Estimates for ideal, clean interfaces

compound, method, remark, work of separation [J/m²]
Pnma SrZrO3(101) on F-43m CdS(100), ML-r²SCAN+rVV10, -, 1.1
Os(0001) bonded to Al2O3(01−12) (corundum type), ML-r²SCAN+rVV10, this method failed a lab check: a work of adhesion's change between two substrates, 1.5
I41/amd Sn(110) on P4/mmm TiAl(110), ML-r²SCAN+rVV10, -, 2.03
perovskite NdScO3(001) deposited on cubic CdS(110), ML-r²SCAN+rVV10, -, 1.24